Ga0.5625In0.4375P/Hg0.375Cd0.625S0.6875Te0.3125 interface (substrate: ZnS0.25Te0.75(001)) by ML-HSE06+SOC (remark: this method failed a lab check) -> band offset CBM(Hg0.375Cd0.625S0.6875Te0.3125) − CBM(In0.4375Ga0.5625P) -0.75 eV
Hg0.625Mg0.375Te/Hg0.3125Zn0.5625Cd0.125Te on CdSe0.5Te0.5(110) by ML-HSE06+SOC (remark: this method failed a lab check) -> band offset CBM(Hg0.3125Zn0.5625Cd0.125Te) − CBM(Hg0.625Mg0.375Te) 0.16 eV
AlSb0.1875As0.8125/Ga0.6875Al0.3125Sb interface (substrate: GaSb(001)) by ML-HSE06+SOC (remark: this method failed a lab check) -> band offset CBM(Al0.3125Ga0.6875Sb) − CBM(AlAs0.8125Sb0.1875) 0.41 eV
AlAs/AlSb0.25As0.75 interface (substrate: InP(001)) by ML-HSE06+SOC (remark: this method failed a lab check) -> band offset CBM(AlAs0.75Sb0.25) − CBM(AlAs) 0.11 eV